Approximate values: calculated results with some random noise added.

Our approximate r²SCAN estimate of the migration barrier for 3D percolation for Y migration by the vacancy mechanism in GaSb (F-43m, zinc-blende, on Ga's site, paired with a vacancy of Ga, charge -3) (remark: The lowest form's or the saddle's largest moves, in the smaller cell and then in HSE06, add up to over 0.8 Å, so HSE06's value is less sure) is about 2.25 eV.
The migration barrier for 3D percolation obtained with approximate HSE for B migration by the interstitial mechanism in C (Fd-3m, diamond-cubic, charge -1, unpaired electrons: 2) is 3.7 eV.
According to approximate r²SCAN, the migration energy barrier E_m parallel to the (0 0 1) plane for migration of the La interstitial in WS2 (P63/mmc, bulk 2H, 3+ charge state) (remark: r2SCAN's barrier changed by -0.44 eV from the smaller supercell to the larger, so it may not be converged in the cell's size) equals about 1.91 eV.
If approximate HSE is used for migration of the Ar interstitial in In2O3 (Ia-3, bixbyite, neutral charge state), the resulting migration barrier for 3D percolation is 2.68 eV.
In the case of diffusion of the Ge_{In}-V_{In} complex in InP (F-43m, zinc-blende, 2- charge state), the migration barrier for 3D percolation from approximate r²SCAN is 2.26 eV.
We report the approximate HSE migration energy barrier E_m parallel to the (0 0 1) plane for diffusion of the P_{N}-V_{N} complex in AlN (P63mc, wurtzite, 1+ charge state) as 4.73 eV.
The migration energy along [0 0 1] that approximate r²SCAN assigns to Zr migration by the interstitial mechanism in GeO2 (P3121, α-quartz, charge +4) is 0.96 eV.
Using approximate r²SCAN, we find that the migration energy along [0 1 0] for migration of the Be interstitial in YF3 (Pnma, orthorhombic, 2+ charge state) is about 1.08 eV.
The entry for Sb migration by the interstitial mechanism in Si2N2O (Cmc21, orthorhombic, charge +1) records the approximate r²SCAN migration energy along [0 0 1] as 1.3 eV.
The migration barrier for 3D percolation that approximate HSE assigns to diffusion of the Al_{Ga}-V_{Ga} complex in GaSb (F-43m, zinc-blende, 3- charge state) is about 1.94 eV.
The approximate r²SCAN data give the migration barrier for 3D percolation for migration of the Co interstitial in LiTaO3 (R3c, rhombohedral, 3+ charge state) (remark: At the highest saddle the closed shell isn't the lowest electronic state; If the spin changes on the way, to 2 unpaired electrons, the barrier in r2SCAN could be as low as 1.93 eV; If the spin changes on the way, to 2 unpaired electrons, the barrier in HSE06 could be as low as 1.76 eV; If the spin changes on the way, to 4 unpaired electrons, the barrier in r2SCAN in the smaller cell could be as low as 2.35 eV) as 2.9 eV.
Entry for diffusion of the Ti_{Ga}-V_{Ga} complex in GaP (F-43m, zinc-blende, 2- charge state): approximate r²SCAN migration barrier for 3D percolation = about 2.23 eV.
Going by approximate r²SCAN, the migration energy barrier E_m parallel to the (0 0 1) plane for migration of the Mn interstitial in Al2O3 (R-3c, corundum, 1+ charge state) (remark: At the highest saddle the closed shell isn't the lowest electronic state; If the spin changes on the way, to 4 unpaired electrons, the barrier in r2SCAN could be as low as 2.69 eV; If the spin changes on the way, to 4 unpaired electrons, the barrier in HSE06 could be as low as 2.47 eV; If the spin changes on the way, to 2 unpaired electrons, the barrier in r2SCAN in the smaller cell could be as low as 3.43 eV) should be about 4.4 eV.
